# Neural-network predictions

ML-r2SCAN with HSE06 band edges gives Al on Mg's site in MgGa2SiAs4 [I-42m] (remark: further charges may be stable) a transition level below conduction band (+1/0) of 0.00 eV.